Within ML-DFT-HSE06, Ca3Cd4Ga3Sb3Se2S5 (space group P-1, triclinic) is found to have a high-frequency dielectric constant of 7.63. Tl2V4Co3Au9S17 (space group P21/c, monoclinic) was studied in ML-DFT-HSE06, where its high-frequency dielectric constant equals 7.62. Within ML-DFT-r2SCAN, Ba2Al2Zn2SbSe9 (space group Pnma) is found to have an electronic part of the relative permittivity at the r²SCAN level of 6.73. Within ML-DFT-HSE06, Li3SbS4 (space group I-42m) is found to have a high-frequency dielectric constant of 4.10.